Machine-learning estimates, not calculations

bulk 2H-WSe2, Sn interstitial [+2]
functional: ML-estimated HSE06
long-range migration barrier: 1.56 eV

zinc-blende CdTe (F-43m), K_Cd-C_i pair
functional: surrogate HSE06
binding energy for K_Cd(-1) + C_i(+2) → K_Cd–C_i(+1): 0.99 eV

α-Al2O3, Ti at a site normally held by Al as a nearest neighbour of the P-on-O substitution
functional: ML-predicted HSE06
binding energy (positive if they attract) (between neutral defects): 1.96 eV

In2O3 (Ia-3), Ge migration by the interstitial mechanism, bixbyite, charge 0
functional: ML-predicted r2SCAN
rate-limiting migration barrier: 1.13 eV